Surrogate-model predictions

{"formula": "monoclinic ZrO2", "case": "single O interstitial immediately neighbouring an extra C atom between lattice sites", "xc": "ML-predicted HSE06", "binding energy (positive if they attract) (C_i(0) + O_i(-2) → C_i–O_i(-2)) [eV]": 0.6}
{"formula": "monoclinic HfO2", "case": "Ca_Hf-N_i pair", "xc": "surrogate HSE06", "binding energy in the neutral charge state [eV]": 3.77}
{"formula": "alpha-Al2O3", "sg": "R-3c", "case": "Br_O-Hf_Al pair", "xc": "ML-HSE06", "complex binding energy with E_F at the conduction band's bottom [eV]": 1.44}
{"formula": "zinc-blende SiC", "case": "substitutional F on the Si site directly beside Ti occupying one Si site", "xc": "ML-estimated HSE06", "complex binding energy for total charge -1 [eV]": 0.93}
{"formula": "diamond cubic Si", "sg": "Fd-3m", "case": "interstitial H next to interstitial Ni", "xc": "ML-HSE06", "fixed-charge binding energy for H_i(-1) + Ni_i(0) → H_i–Ni_i(-1) [eV]": 0.6}
{"formula": "quartz (SiO2)", "sg": "P3221, No. 154", "case": "Ag-on-Si substitution complexed with a vanadium interstitial", "xc": "ML-HSE06", "binding energy (positive if they attract) (between neutral defects) [eV]": 8.02}
{"formula": "HfZrO4", "sg": "Pc", "case": "W at a site normally held by Zr directly beside Be on the Hf sublattice, an ordered alloy", "xc": "ML-estimated HSE06", "pair binding energy (Be_Hf(-2) + W_Zr(-2) → Be_Hf–W_Zr(-4)) [eV]": -0.23}
{"formula": "beta-Ga2O3", "sg": "C2/m", "case": "Al at a site normally held by Ga as a nearest neighbour of the N_O substitutional defect", "xc": "estimated HSE06", "fixed-charge binding energy for Al_Ga(0) + N_O(+1) → Al_Ga–N_O(+1) [eV]": -0.15}
{"formula": "zinc-blende GaAs", "case": "P on Ga's site next to interstitial Cu", "xc": "ML-estimated HSE06", "energy released by the reaction P_Ga(+2) + Cu_i(+1) → P_Ga–Cu_i(+3) [eV]": -0.52}
{"formula": "C", "sg": "Fd-3m", "case": "Lu at a C site paired with a Fe_i interstitial", "xc": "ML-estimated HSE06", "pair binding energy (Lu_C(-1) + Fe_i(0) → Lu_C–Fe_i(-1)) [eV]": 1.6}